{"compound": "Ga2Sb3O9F3", "space_group": "P6_3/m, #176", "system": "temperature: 300 K", "method": "ML-r²SCAN", "LTC along the c-axis [W/m·K]": 5.6}
{"compound": "Mg2Mn3Fe(HfO4)6", "space_group": "P1, #1", "method": "ML-r2SCAN+U", "spacing of the two lowest conduction bands in the spin channel of the CBM [eV]": 0.23}
{"compound": "EuZr4Se8", "space_group": "R-3m, #166", "method": "ML-r2SCAN+rVV10", "θ_D [K]": 242}
{"compound": "Li2GdCo4Rh2", "space_group": "R3m, #160", "method": "ML-r²SCAN", "vibrational Helmholtz energy A_vib at 50 K [meV/atom]": 35.2}
{"compound": "W(110) on SrO-terminated SrTiO3(001) (cubic perovskite type)", "method": "ML-r2SCAN+rVV10", "equilibrium interfacial distance d_0 [Å]": 2.35}
{"compound": "Sn2TbCu3O6", "space_group": "P4/mmm, #123", "method": "ML-r²SCAN", "energy offset ΔE to the next same-spin valence band [eV]": 0.004}
{"compound": "Y3CS", "space_group": "Cmcm, #63", "method": "ML-r²SCAN", "elastic stiffness constant C33 [GPa]": 170}
{"compound": "Sc2ZnV3", "space_group": "P6_3/mmc, #194", "method": "ML-r²SCAN", "maximum sphere-projected spin moment [Bohr magnetons]": 1.55}
{"compound": "ThOS", "space_group": "P4/nmm", "method": "ML-r²SCAN", "electron polaron stabilization energy [meV]": 69}
{"compound": "CoZnAsS4", "space_group": "P21", "method": "ML-r²SCAN", "predicted min. direct gap [eV]": 1.05}
{"compound": "TiCo6Ga", "space_group": "P4/mmm, #123", "method": "ML-r²SCAN", "interband ε_2 at 1.25 eV": 41.9}
{"compound": "TaCu8Al3", "space_group": "P-62m", "method": "ML-r²SCAN", "highest plasma frequency ω_p in any direction [eV]": 4.19}
{"compound": "Zr4GaC2As", "space_group": "P-6m2, #187", "method": "ML-r²SCAN", "lowest principal unscreened plasma frequency [eV]": 1.90}
{"compound": "Nb5Fe6Co4N15", "space_group": "P4mm", "method": "ML-r2SCAN+rVV10", "electronic DOS at the Fermi energy [per eV per atom]": 0.241}
{"compound": "Na16Si8TeSe7S16", "space_group": "Cm", "method": "ML-HSE06", "predicted E_g (with SOC) [eV]": 3.49}
{"compound": "BaIn2Sn2", "space_group": "Cmcm, #63", "method": "ML-r²SCAN", "reflectivity at 650 nm [%]": 64.3}